Surrogate-model predictions

## diamond cubic Si, substitutional palladium complexed with a chromium interstitial
ML-HSE results
remark: shallow levels aren't counted
(+/0) level relative to the valence band maximum: 0.36 eV

## wurtzite GaN, nitrogen-site fluorine complexed with an iron interstitial
ML-estimated HSE results
remark: shallow levels aren't counted
(2+/+) level relative to the valence band maximum: 2.38 eV

## alpha-Al2O3, interstitial aluminum complexed with a potassium interstitial
ML-predicted HSE results
remark: shallow levels aren't counted
(0/2-) level relative to the valence band maximum: 8 eV

## α-quartz SiO2 in P3221, F on O's site next to interstitial K
estimated HSE results
remark: shallow levels aren't counted
(2+/0) level relative to the valence band maximum: 3.86 eV

## zinc-blende GaP in F-43m, Hf on Ga's site next to interstitial K
estimated HSE results
remark: shallow levels aren't counted
(2+/0) level relative to the valence band maximum: 2.15 eV

## HfO2 in Pca21, No. 29, hafnium-site lanthanum complexed with a chromium interstitial
estimated HSE results
remark: shallow levels aren't counted
(2-/3-) level relative to the valence band maximum: 5.49 eV

## 4H-SiC, silicon-site indium complexed with silicon-site oxygen
ML-predicted HSE results
remark: shallow levels aren't counted
(+/0) level relative to the valence band maximum: 1.09 eV

## HfZrO4 in Pc, B on Zr's site next to a vacancy of O, an ordered alloy
ML-predicted HSE results
remark: shallow levels aren't counted
(+/-) level relative to the valence band maximum: 4.34 eV

## h-BN in P63/mmc, F on N's site next to a vacancy of N
ML-HSE results
remark: shallow levels aren't counted
(0/-) level relative to the valence band maximum: 4.16 eV

## monoclinic ZrO2 in P21/c, No. 14, zirconium-site calcium complexed with zirconium-site iron
ML-estimated HSE results
remark: shallow levels aren't counted
(+/0) level relative to the valence band maximum: 0.72 eV

## zinc-blende SiGe in F-43m, As on Si's site next to interstitial Li, an ordered alloy
ML-estimated HSE results
remark: shallow levels aren't counted
(2+/0) level relative to the valence band maximum: 0.84 eV

## cassiterite (SnO2), oxygen-site carbon complexed with an oxygen vacancy defect
ML-predicted HSE results
remark: shallow levels aren't counted
(4+/2+) level relative to the valence band maximum: 1.63 eV

## rutile TiO2 in P42/mnm, Sr on Ti's site next to interstitial Co
ML-estimated HSE results
remark: shallow levels aren't counted
(+/0) level relative to the valence band maximum: 1.05 eV

## zinc-blende ZnS in F-43m, No. 216, zinc-site hafnium complexed with a hydrogen interstitial
estimated HSE results
remark: shallow levels aren't counted
(3+/+) level relative to the valence band maximum: 0.96 eV

## 2H-WSe2, fluorine interstitial complexed with a nickel interstitial
ML-HSE results
remark: shallow levels aren't counted
(0/-) level relative to the valence band maximum: 1.12 eV

## HfSiO4 in I41/amd, N on O's site next to interstitial K
surrogate HSE results
remark: shallow levels aren't counted
(0/2-) level relative to the valence band maximum: 6.55 eV

## zircon (ZrSiO4), silicon-site arsenic complexed with zirconium-site hafnium
ML-predicted HSE results
remark: shallow levels aren't counted
(+/-) level relative to the valence band maximum: 4.48 eV

## molybdenite (MoS2) in P63/mmc, No. 194, sulfur-site chlorine complexed with molybdenum-site tin
ML-HSE results
remark: shallow levels aren't counted
(0/-) level relative to the valence band maximum: 0.16 eV

## 2H-AlN, nitrogen-site chlorine complexed with a carbon interstitial
ML-estimated HSE results
remark: shallow levels aren't counted
(6+/4+) level relative to the valence band maximum: 0.16 eV

## C in Fd-3m, No. 227, substitutional oxygen complexed with a sodium interstitial
surrogate HSE results
remark: shallow levels aren't counted
(2+/+) level relative to the valence band maximum: 0.49 eV